Calculated results with some random noise added

We ran approximate HSE06 on the Y_Hf-Y_Hf pair in monoclinic HfO2 (remark: the host may rearrange around Y_Hf–Y_Hf(+1)) and found that its +1/0 level relative to the VBM is 1.11 eV.